Estimates for ideal, clean interfaces

ML-predicted r²SCAN+rVV10 predicts that P6_3/mmc Tm(0001) on P6_3/mcm Ti5Si3(10-10) has a W_sep of 3.33 J m⁻².

ML-predicted r²SCAN+rVV10 gives Fm-3m Ir2P(100) on Cmcm YGe3(010) a W_sep of 5.14 J m⁻².

ML-predicted r²SCAN+rVV10 gives P4/nmm ThOTe(001) on P6_3mc KSnAs(10-10) a W_sep of 0.45 J m⁻².

ML-predicted r²SCAN+rVV10 gives Fm-3m LaTe(100) on P6_3/mmc Ti(10-10) a W_sep of 2.11 J m⁻².